Neural-network predictions for known or invented materials:

According to ML-r2SCAN, a neutral vacant oxygen site (Va_O) in NbTa4Ba3O15 (P4/mbm, #127) (in the oxygen-rich limit) has a defect formation enthalpy ΔHf of 6.24 eV.
At the ML-r2SCAN+rVV10 level, a neutral vacant sulfur site (Va_S) in HgCu2S2 (C2/m, #12) (in the sulfur-rich limit) shows a defect formation enthalpy ΔHf of 1.70 eV.